Machine-learning estimates (not calculations)

Calculations on the Ru$_{2}$P–InAs (100) interface with ML-r2SCAN meta-GGA yield an interface energy of 0.95 J/m². With ML-r2SCAN meta-GGA, we obtain for the InBi–InAs (100) interface an interface energy of 0.40 J/m². Calculations on the NbRh–CdSe (000$\bar{1}$) interface with ML-r2SCAN meta-GGA yield an interface energy of 0.50 J/m². Calculations on the NiAs–ZnTe (110) interface with ML-r2SCAN meta-GGA yield an interface energy of 0.96 J/m². With ML-r2SCAN meta-GGA, we obtain for the PdSn$_{4}$–GaAs (100) interface an interface energy of 0.64 J/m². Calculations on YGa6 on CdS(0001) with ML-r2SCAN meta-GGA yield an interface energy of -0.69 J/m². Calculations on ZrNi2Ga on diamond(001) with ML-r2SCAN meta-GGA yield an interface energy of 3.69 J/m². With ML-r2SCAN meta-GGA, we obtain for the V$_{3}$Pt–BP (001) interface an interface energy of 1.48 J/m². Calculations on the V$_{3}$Ir–Ga$_{2}$AsP (001) interface with ML-r2SCAN meta-GGA yield an interface energy of 1.10 J/m². With ML-r2SCAN meta-GGA, we obtain for the Ta$_{5}$As$_{4}$–SiGe (100) interface an interface energy of 1.21 J/m². Calculations on the Ta$_{2}$AlC–InP (100) interface with ML-r2SCAN meta-GGA yield an interface energy of 0.38 J/m². With ML-r2SCAN meta-GGA, we obtain for the Pd–Si (110) interface, with Sb segregation an interface energy of -3.34 J/m². Calculations on the InP$_{3}$–CdTe (110) interface with ML-r2SCAN meta-GGA yield an interface energy of 0.77 J/m². With ML-r2SCAN meta-GGA, we obtain for the Pd$_{2}$As–CdSe (0001) interface an interface energy of 0.62 J/m². Calculations on the Co$_{2}$Si–AlGaN$_{2}$ (000$\bar{1}$) interface with ML-r2SCAN meta-GGA yield an interface energy of 2.45 J/m². Calculations on Nb2Se3 on Si(111), with segregated Se with ML-r2SCAN meta-GGA yield an interface energy of 0.57 J/m².